ZnTe(001) covered by HfSi by ML-DFT-r2SCAN → specific interfacial energy 1.00 J m⁻²
c-BN(001) covered by TiNi2Ga by ML-DFT-r2SCAN → specific interfacial energy 3.78 J m⁻²
GaSb(001) covered by Ta2Ni by ML-DFT-r2SCAN → specific interfacial energy 0.82 J m⁻²
ScPd3 on Si(110) by ML-DFT-r2SCAN → specific interfacial energy -0.03 J m⁻²
Hf5Si3 on diamond(110) by ML-DFT-r2SCAN → specific interfacial energy 3.59 J m⁻²
InAs(001) covered by NbPt2 by ML-DFT-r2SCAN → specific interfacial energy 1.06 J m⁻²
BeTe(110) covered by Zr2Rh by ML-DFT-r2SCAN → specific interfacial energy 0.13 J m⁻²
α-Ga2O3(11-20) covered by ZrB12 by ML-DFT-r2SCAN → specific interfacial energy -1.40 J m⁻²
H-terminated diamond(001) covered by Al by ML-DFT-r2SCAN → specific interfacial energy 1.31 J m⁻²
AlGaN2(000-1) covered by Zr5Pb3 by ML-DFT-r2SCAN → specific interfacial energy 0.35 J m⁻²
AlGaN2(0001) covered by ZrAl3 by ML-DFT-r2SCAN → specific interfacial energy 0.83 J m⁻²
RhSi on AlGaN2(000-1) by ML-DFT-r2SCAN → specific interfacial energy 1.68 J m⁻²
c-BN(001) covered by TaC by ML-DFT-r2SCAN → specific interfacial energy 4.17 J m⁻²
V2AlC on ZnO(10-10) by ML-DFT-r2SCAN → specific interfacial energy -0.90 J m⁻²
GaN(0001) covered by Tl by ML-DFT-r2SCAN → specific interfacial energy 1.63 J m⁻²
ZnO(0001) covered by TiRu by ML-DFT-r2SCAN → specific interfacial energy -0.79 J m⁻²
β-Ga2O3(100) covered by Hf5Sn3 by ML-DFT-r2SCAN → specific interfacial energy -2.82 J m⁻²
GaN(0001) covered by RuZn3 by ML-DFT-r2SCAN → specific interfacial energy 1.32 J m⁻²
NbS on BAs(110) by ML-DFT-r2SCAN → specific interfacial energy 0.61 J m⁻²
Ge(111) covered by ScGa2 by ML-DFT-r2SCAN → specific interfacial energy 0.41 J m⁻²
4H-SiC(000-1) covered by NbN by ML-DFT-r2SCAN → specific interfacial energy -0.07 J m⁻²
BAs(001) covered by ZrBi by ML-DFT-r2SCAN → specific interfacial energy 0.39 J m⁻²
TaB2 on CdS(0001) by ML-DFT-r2SCAN → specific interfacial energy 0.34 J m⁻²
c-BN(110) covered by AuAl2 by ML-DFT-r2SCAN → specific interfacial energy 3.30 J m⁻²
YIn3 on AlAs(001) by ML-DFT-r2SCAN → specific interfacial energy 0.26 J m⁻²
TiNi on GaN(10-10) by ML-DFT-r2SCAN → specific interfacial energy -0.38 J m⁻²
Si(111) covered by PdBi2, with interfacial Al by ML-DFT-r2SCAN → specific interfacial energy 0.39 J m⁻²
Hf on GaAs(001) by ML-DFT-r2SCAN → specific interfacial energy -0.71 J m⁻²
Sc5Pb3 on BeTe(110) by ML-DFT-r2SCAN → specific interfacial energy -0.49 J m⁻²
diamond(110) covered by Yb3Si5 by ML-DFT-r2SCAN → specific interfacial energy 4.15 J m⁻²
Ga2AsSb(110) covered by ZrPd3 by ML-DFT-r2SCAN → specific interfacial energy 0.78 J m⁻²
TiCu on InP(110) by ML-DFT-r2SCAN → specific interfacial energy -0.67 J m⁻²